Surrogate-model predictions

compound & case & method & remark & result \\
\hline
4H-SiC & Na-F pair (Na$_{\mathrm{i}}$–F$_{\mathrm{C}}$) & ML-estimated DFT-HSE06 & - & binding energy (positive = bound) for F$_{\mathrm{C}}^{+}$ + Na$_{\mathrm{i}}^{+}$ → (F$_{\mathrm{C}}$–Na$_{\mathrm{i}}$)$^{2+}$ 0.33 eV \\
ferroelectric orthorhombic HfO$_2$ & vanadium interstitial adjacent to the H interstitial & surrogate DFT-HSE06 & shallow levels aren't counted & ε(4+/3+) − E$_v$ 2.52 eV \\